Within ML-hybrid DFT (HSE06), trigonal NiBi2Sb6Pt3S16 (P-3m1, No. 164) is found to have an estimated band-gap energy of 0.87 eV. Within ML-GW (G0W0@r²SCAN), tetragonal SrCuF4 (I4/mcm, No. 140) is found to have an estimated band-gap energy of 6.33 eV. cubic AgMn2Se4 (Fd-3m, No. 227) was studied in ML-hybrid DFT (HSE06), where its estimated band-gap energy equals 0.00 eV. triclinic MnGa4FeSe4S4 (P-1, No. 2) was studied in ML-hybrid DFT (HSE06), where its estimated band-gap energy equals 2.30 eV. Within ML-hybrid DFT (HSE06), hexagonal WAl2C2 (P-6m2, No. 187) is found to have an estimated band-gap energy of 0.00 eV. Within ML-hybrid DFT (HSE06), Sr2AgAlAs2H2 (P-4m2) is found to have an estimated band-gap energy of 1.54 eV. CaHfSi2S7 (P-1) was studied in an ML model of an optimally tuned hybrid with spin-orbit coupling, where its estimated band-gap energy equals 3.45 eV. Within ML-hybrid DFT (HSE06), monoclinic Rh2Ni2O5 (C2/c, No. 15) is found to have an estimated band-gap energy of 2.51 eV.